Output of a DFT surrogate:

When ordered CdTe0.25Se0.75 (I-42m, no. 121) (carriers: holes) is calculated with ML-HSE06 with spin-orbit coupling where it matters, averaged at 300 K, over all directions, the HSE06 mean hole effective mass m_h* is 0.65 mₑ.

We ran ML-DFT (r2SCAN) on NbInCu2As2S6 (Cmc21) and found that its m_h* is 1.18 mₑ.